Estimates, from a fitted model

Each compound, then its ML-estimated heat of formation [eV per atom]
ScTi2 | -0.07
K4Ge2RuSe6S2 | -0.9
SCl4 [No. 159] | -0.29
LuMnNi4 [No. 191] | -0.34
S0.995Se0.005 | -0.02
Rb4Pt3Se14 | -0.60
Cd2CCl7 | -1.0
Bi10Ge6Se21 | -0.35
Hf4Tl2O9 | -3.1
Na3WBrO4 | -2.2
Sr6Nb2O11 | -3.2
Tm2Te3 | -1.5
AgO2 | 0.08
Ag3PO3 | -1.2
CeMn2 [No. 227] | -0.13
SrW2C3 | -0.13
Sr3Zn22 | -0.21
Hg2Ge6 | 0.09
YRh3O6 | -1.7
NdTlO2 | -2.5
LuO | -3.1
GePd3 | -0.49
Sb3N5 | 0.45
Au51Sc14 | -0.59